Estimates for ideal, clean interfaces

Within ML-predicted r²SCAN+rVV10, a film of LiPd(10-11) [P-6m2] on SiGe(110) [F-43m] (remark: this method failed a lab check: work of separation) is found to have a work of separation of 2.35 J/m².
a film of MoP2(111) [Cmc21] on Pt(100) [Fm-3m] was studied in ML-predicted r²SCAN+rVV10, where its work of separation equals 3.87 J/m².
Within ML-predicted r²SCAN+rVV10, a film of YTaO4(010) [P2/c] on NaHoS2(0001) [R-3m] is found to have a work of separation of 0.41 J/m².
Within ML-predicted r²SCAN+rVV10, a film of PrMg2(111) [Fd-3m] on Ti8C5(0001) [R-3m] is found to have a work of separation of 2.92 J/m².
Tl(0001) deposited on TiO2(110) (brookite type) was studied in ML-predicted r²SCAN+rVV10 (remark: this method failed a lab check: a work of adhesion's change between two substrates), where its work of separation equals 0.64 J/m².
Within ML-predicted r²SCAN+rVV10, a film of Li3As(0001) [P63/mmc] on Sn2S3(001) [Pnma] is found to have a work of separation of 0.62 J/m².
Cmcm HfTe5(010) on P43212 Cu2S(102) was studied in ML-predicted r²SCAN+rVV10 (remark: this method failed a lab check: work of separation), where its work of separation equals 0.44 J/m².
a film of NiB(110) [Cmcm] on AuSn(0001) [P63/mmc] was studied in ML-predicted r²SCAN+rVV10, where its work of separation equals 2.63 J/m².
a film of Ir3Ge7(100) [Im-3m] on Nb(110) [Im-3m] was studied in ML-predicted r²SCAN+rVV10, where its work of separation equals 3.55 J/m².
a film of NiAl(110) [Pm-3m] on Ti2N(110) [P42/mnm] was studied in ML-predicted r²SCAN+rVV10, where its work of separation equals 3.41 J/m².
a film of MgWO4(010) [P2/c] on HfZrO4(102) [P21] [ferroelectric hafnia (210)] was studied in ML-predicted r²SCAN+rVV10, where its work of separation equals 1.11 J/m².
Pm-3m YbHg(110) on Fm-3m ScS(100) was studied in ML-predicted r²SCAN+rVV10, where its work of separation equals 1.18 J/m².
Within ML-predicted r²SCAN+rVV10, a film of CdCN2(01-12) [R-3m] on NaBr(110) [Fm-3m] is found to have a work of separation of 0.4 J/m².
Pm-3m LaZn(110) on I41/amd Sn(100) was studied in ML-predicted r²SCAN+rVV10, where its work of separation equals 1.84 J/m².
P63/mmc Pt2B(0001) on P-3c1 Mg4Nb2O9(0001) was studied in ML-predicted r²SCAN+rVV10 (remark: this method failed a lab check: work of separation), where its work of separation equals 1 J/m².
a film of PtGeSe(010) [Pca21] on SrTiO3(100) [Pm-3m] was studied in ML-predicted r²SCAN+rVV10, where its work of separation equals 0.58 J/m².
a film of TiB2(0001) [P6/mmm] on ZrW2(111) [Fd-3m] was studied in ML-predicted r²SCAN+rVV10, where its work of separation equals 7.64 J/m².
Within ML-predicted r²SCAN+rVV10, a film of Cu2CdSnTe4(101) [I-42m] on PdS(100) [P42/m] is found to have a work of separation of 1.09 J/m².
Within ML-predicted r²SCAN+rVV10, Ni(111) on Ta-ended Ta2N(10−11) (ε-Fe2N structure) (remark: this method has passed no lab check, and failed one on pairs that react) is found to have a work of separation of 4.74 J/m².
Within ML-predicted r²SCAN+rVV10, a film of ZrIr3(110) [Pm-3m] on MgAl2O4(100) [Fd-3m] (remark: this method failed a lab check: work of separation) is found to have a work of separation of 2.58 J/m².
a film of InSe(0001) [R3m] on Cu2O(111) [Pn-3m] was studied in ML-predicted r²SCAN+rVV10, where its work of separation equals 0.53 J/m².
a film of W(100) [Im-3m] on Cr3Si(100) [Pm-3n] was studied in ML-predicted r²SCAN+rVV10, where its work of separation equals 5.86 J/m².
Within ML-predicted r²SCAN+rVV10, a film of CrBr3(0001) [R-3] on Ag2MoO4(111) [Fd-3m] is found to have a work of separation of 0.28 J/m².
Within ML-predicted r²SCAN+rVV10, a film of Mo2N(101) [I41/amd] on CuSe2(101) [Pnnm] is found to have a work of separation of 3.7 J/m².